Machine-learning estimates:

[ML-r²SCAN] Hg2Pt3SiS6 (space group P-3m1): estimated energy gap including spin-orbit interaction = 0.59 eV
[ML-r²SCAN] LaNbO4 (space group C2/c, #15), 300 K: κph with boundary scattering for 100 nm grains = 2.34 W/mK